Estimated by a model fitted to DFT

I4/mmm Pa(101) on Fd-3m LaRu2(110) | estimated r2SCAN+rVV10 | ideal work of separation (W$_{sep}$) 5.1 J/m2
W(110) in contact with TiAl-terminated antiperovskite-type Ti$_{3}$AlN(001) | estimated r2SCAN+rVV10 (remark: this method has passed no lab check, and failed one on pairs that react) | separation work 4.2 J/m2
orthorhombic HfSi (110)/tetragonal Cu2ZnGeS4 (001) interface | estimated r2SCAN+rVV10 (remark: this method failed a lab check: work of separation) | ideal work of separation (W$_{sep}$) 1.3 J/m2
P6$_{1}$ In$_{2}$Se$_{3}$(10$\bar{1}$0) with an I4/mmm Pt$_{2}$Si(101) overlayer | estimated r2SCAN+rVV10 (remark: this method failed a lab check: work of separation) | ideal work of separation (W$_{sep}$) 1.3 J/m2
P21/m PbTi3O7(001) on C2/c Ta2O5(110) | estimated r2SCAN+rVV10 | ideal work of separation (W$_{sep}$) 1.4 J/m2
Im$\bar{3}$m Cs(110) with an I4/mcm Zr$_{2}$Ni(110) overlayer | estimated r2SCAN+rVV10 | ideal work of separation (W$_{sep}$) 0.7 J/m2
R3m MoS$_{2}$(0001) with an I4/mcm Ta$_{2}$Ni(110) overlayer | estimated r2SCAN+rVV10 (remark: this method failed a lab check: work of separation) | ideal work of separation (W$_{sep}$) 2 J/m2
Fddd TiSi2(010) on P63/mmc GaS(0001) | estimated r2SCAN+rVV10 (remark: this method failed a lab check: work of separation) | ideal work of separation (W$_{sep}$) 0.3 J/m2
Ga(010) in contact with caesium chloride-type RuSi(110) | estimated r2SCAN+rVV10 (remark: this method has passed no lab check, and failed one on pairs that react) | separation work 2.4 J/m2
F$\bar{4}$3m GaN(110) with a P6$_{3}$/mmc Hf(10$\bar{1}$1) overlayer | estimated r2SCAN+rVV10 (remark: this method failed a lab check: work of separation) | ideal work of separation (W$_{sep}$) 3.7 J/m2
R$\bar{3}$c Ga$_{2}$O$_{3}$(01$\bar{1}$2) with a Fm$\bar{3}$m ZrN(100) overlayer | estimated r2SCAN+rVV10 (remark: this method failed a lab check: work of separation) | ideal work of separation (W$_{sep}$) 1.8 J/m2
Pd(001) in contact with rock salt-type TaC(001) | estimated r2SCAN+rVV10 (remark: this method has passed no lab check, and failed one on pairs that react) | separation work 3.3 J/m2